Surrogate-model predictions

compound & theory & remark & result \\
\hline
hexagonal NiAs (10$\bar{1}$1) covered by hexagonal Be (10$\bar{1}$0) & ML-estimated r²SCAN+rVV10 & - & work per unit area to separate the interface into two free surfaces 2.7 J/m2 \\
cubic LaSe (100) covered by tetragonal NbAs (101) & ML-estimated r²SCAN+rVV10 & - & work per unit area to separate the interface into two free surfaces 2.1 J/m2 \\
CdSb-type ZnAs (001) covered by trigonal CaMg$_{2}$Sb$_{2}$ (10$\bar{1}$1) & ML-estimated r²SCAN+rVV10 & - & work per unit area to separate the interface into two free surfaces 0.9 J/m2 \\
Pb (001)/Mo-ended Mo$_{2}$B (001) (CuAl2 structure) interface & ML-estimated r²SCAN+rVV10 & this method has passed no lab check, and failed one on pairs that react & reversible work per unit area to separate the interface into two free surfaces 2.2 J/m2 \\
Fm-3m Cs2PbCl6(111) on P-62m CaAgP(10-10) & ML-estimated r²SCAN+rVV10 & - & work per unit area to separate the interface into two free surfaces 1.6 J/m2 \\
trigonal Ti$_{2}$O (10$\bar{1}$0) covered by tetragonal HfH$_{2}$ (101) & ML-estimated r²SCAN+rVV10 & - & work per unit area to separate the interface into two free surfaces 3.6 J/m2 \\
P21/c Pd7Se2(001) on I4/mcm Hf2Ge(101) & ML-estimated r²SCAN+rVV10 & - & work per unit area to separate the interface into two free surfaces 3.8 J/m2 \\
hexagonal Ru$_{2}$B$_{3}$ (10$\bar{1}$2) covered by rock-salt GdSb (100) & ML-estimated r²SCAN+rVV10 & - & work per unit area to separate the interface into two free surfaces 2.8 J/m2 \\
C2/m CoGe(001) on Pbcn W2C(111) & ML-estimated r²SCAN+rVV10 & - & work per unit area to separate the interface into two free surfaces 4.7 J/m2 \\
rhombohedral GeTe (11$\bar{2}$0) covered by CrB-type NiB (010) & ML-estimated r²SCAN+rVV10 & this method failed a lab check: work of separation & work per unit area to separate the interface into two free surfaces 1.3 J/m2 \\
cubic HoTl (111) covered by tetragonal CoSn$_{2}$ (110) & ML-estimated r²SCAN+rVV10 & - & work per unit area to separate the interface into two free surfaces 2.6 J/m2 \\
bcc Cs (110) covered by B2 TiTc (100) & ML-estimated r²SCAN+rVV10 & - & work per unit area to separate the interface into two free surfaces 0.9 J/m2 \\